Surrogate-model predictions

{"compound": "rhombohedral lanthanum aluminum oxide", "space_group": "R3̄c", "system": "interstitial Si (Siᵢ) diffusion, +4 charge state", "method": "surrogate DFT-r2SCAN", "migration barrier [eV]": 2.37}
{"compound": "CaF2", "space_group": "Fm-3m", "system": "Zr migration by the interstitial mechanism, fluorite-type, charge +2", "method": "ML-predicted DFT-HSE06", "migration barrier [eV]": 2.1}
{"compound": "rock-salt tantalum(IV) carbide", "space_group": "Fm3̄m", "system": "diffusion of the Nb_C-v_C complex", "method": "ML-estimated DFT-r2SCAN", "migration barrier [eV]": 4.32}
{"compound": "4H-carborundum", "space_group": "P6₃mc", "system": "diffusion of the Cu_C-v_C complex, +1 charge state", "method": "ML-DFT-r2SCAN", "migration barrier [eV]": 3.78}
{"compound": "hcp cobalt metal", "space_group": "P6₃/mmc", "system": "diffusion of the As_Co-v_Co complex", "method": "ML-predicted DFT-r2SCAN", "migration barrier [eV]": 0.78}
{"compound": "zinc-blende gallium monophosphide", "space_group": "F4̄3m", "system": "interstitial Lu (Luᵢ) diffusion, +3 charge state", "method": "ML-predicted DFT-r2SCAN", "migration barrier [eV]": 1.53}
{"compound": "zinc-blende cadmium(II) telluride", "space_group": "F4̄3m", "system": "interstitial C (Cᵢ) diffusion, -2 charge state", "method": "ML-predicted DFT-HSE06", "migration barrier [eV]": 1.05}
{"compound": "rock-salt magnesium monoxide", "space_group": "Fm3̄m", "system": "interstitial Co (Coᵢ) diffusion, +2 charge state", "method": "ML-estimated DFT-HSE06", "migration barrier [eV]": 0.53}